Machine-learning estimates, not calculations

{"formula": "hexagonal FeSn(0001) deposited on cubic PdCu3(110)", "xc": "ML-predicted r²SCAN+rVV10", "separation work [J m-2]": 3.02}